crystal & method & remark & Young's modulus [GPa] \\
\hline
Co0.63B0.3C0.07 glass & ML-r2SCAN & a learned potential made the glass; the modulus is about 15% above a fully relaxed glass's & 211 \\